crystal, symmetry, system, method, result
InSbSe, Pbam, at 300 K, ML-r²SCAN, lattice thermal conductivity without isotope scattering 3 W/m-K
Sr3CaNb2O9, P21/c, -, ML-r²SCAN, "isotopically pure average lattice thermal conductivity at room temperature (r2SCAN, BTE) 2.0 W/m-K"
As₂S₂Sr₅, R3̄m, 300 K, ML-r2SCAN+rVV10, lattice thermal conductivity without isotope scattering 2.2 W/m-K
NaS₄SnY, P2₁, 300 K, ML-r²SCAN, lattice thermal conductivity without isotope scattering 1.1 W/m-K
Cu₃Se₃Y, P3̄1m, 300 K, ML-r²SCAN, lattice thermal conductivity without isotope scattering 1.1 W/m-K
CoO₂Te, I4̄2d, 300 K, ML-r2SCAN+U, lattice thermal conductivity without isotope scattering 2.4 W/m-K
Na₃PSe₄, I4̄3m, 300 K, ML-r2SCAN+rVV10, lattice thermal conductivity without isotope scattering 0.5 W/m-K
CaLa₂O₁₂Sr₂Ti₃, P1, -, ML-r²SCAN, "isotopically pure average lattice thermal conductivity at room temperature (r2SCAN, BTE) 2.0 W/m-K"
LaMo₂NaO₈, P1̄, 300 K, ML-r²SCAN, lattice thermal conductivity without isotope scattering 1.2 W/m-K
C₁₄H₉N₃O₃, P2₁, 300 K, ML-r²SCAN, lattice thermal conductivity without isotope scattering 1.5 W/m-K
AlAmO₃, Pcca, -, ML-r²SCAN, "isotopically pure average lattice thermal conductivity at room temperature (r2SCAN, BTE) 5 W/m-K"
CrF₁₈Fe₂In₂Pd, P2₁/c, 300 K, ML-r2SCAN+U, lattice thermal conductivity without isotope scattering 2.1 W/m-K
MgP₄SiSnZn, Cc, -, ML-r2SCAN+rVV10, "isotopically pure average lattice thermal conductivity at room temperature (r2SCAN, BTE) 18 W/m-K"
Cs₂Sb₇Tl, P1̄, 300 K, ML-r2SCAN+rVV10, lattice thermal conductivity without isotope scattering 0.27 W/m-K
BCsF₄, P6̄2m, 300 K, ML-r²SCAN, lattice thermal conductivity without isotope scattering 0.7 W/m-K
Al6Zn7Sn3S2O20, P21, at 300 K, ML-r²SCAN, lattice thermal conductivity without isotope scattering 13 W/m-K
O₃TaTl, P2₁/c, 300 K, ML-r²SCAN, lattice thermal conductivity without isotope scattering 1.3 W/m-K
Mn₂O₁₄P₄Sr, P1̄, 300 K, ML-r2SCAN+U, lattice thermal conductivity without isotope scattering 2.6 W/m-K
CrO₈P₂Ti, P1, 300 K, ML-r2SCAN+U, lattice thermal conductivity without isotope scattering 4 W/m-K
HgMg₃Se₄, P4̄3m, -, ML-r²SCAN, "isotopically pure average lattice thermal conductivity at room temperature (r2SCAN, BTE) 3 W/m-K"
Be5PoTe3S, I212121, temperature: 300, ML-r2SCAN+rVV10, "isotopically pure average lattice thermal conductivity at room temperature (r2SCAN, BTE) 28 W/m-K"
Mn3Fe2Sn3O12, Ia-3d, at 300 K, ML-r2SCAN+U, lattice thermal conductivity without isotope scattering 1.2 W/m-K
CeO₆Rb₈, R3̄, 300 K, ML-r²SCAN, lattice thermal conductivity without isotope scattering 1.1 W/m-K
Ag₃GaSe₄Sr, C2/c, 300 K, ML-r2SCAN+rVV10, lattice thermal conductivity without isotope scattering 0.3 W/m-K